Learned estimates of DFT results for possibly hypothetical materials (not first-principles results):

Task: estimate the ML-r2SCAN+rVV10 result for HgCdBi<sub>2</sub> [#139].
Answer: reflectance (633 nm) 70.4 %

Q: What does ML-r2SCAN give for SrSeSn<sub>3</sub> [#65]?
A: The reflectance (633 nm) is 52.2 %.

Q: What does ML-r2SCAN give for Sr7LaCu8Sb2As14 [Cmcm]?
A: The reflectance (633 nm) is 40.7 %.

Task: estimate the ML-r2SCAN+rVV10 result for Ra<sub>4</sub>PtGeSe<sub>2</sub> [#164].
Answer: reflectance (633 nm) 25.6 %

Q: What does ML-r2SCAN give for Mg4Ni2ZnGa [P1]?
A: The reflectance (633 nm) is 60.5 %.

Q: What does ML-r2SCAN give for Sn<sub>4</sub>O [#47]?
A: The reflectance (633 nm) is 52.9 %.

Q: What does ML-r2SCAN give for Ni<sub>6</sub>SnTe [#123]?
A: The reflectance (633 nm) is 66.4 %.

Q: What does ML-r2SCAN give for Mg<sub>3</sub>Au<sub>4</sub>Al<sub>4</sub> [#71]?
A: The reflectance (633 nm) is 72.2 %.

Task: estimate the ML-r2SCAN result for GdZrAsN<sub>3</sub> [#11].
Answer: reflectance (633 nm) 25.4 %

Q: What does ML-r2SCAN give for La3Rh2Ag2P4 [Immm]?
A: The reflectance (633 nm) is 43.2 %.

Q: What does ML-r2SCAN+rVV10 give for Sr<sub>2</sub>ZrAs [#38]?
A: The reflectance (633 nm) is 40.0 %.

Q: What does ML-r2SCAN give for La<sub>3</sub>Y<sub>3</sub>Zn<sub>4</sub>Ag<sub>2</sub> [#123]?
A: The reflectance (633 nm) is 56.4 %.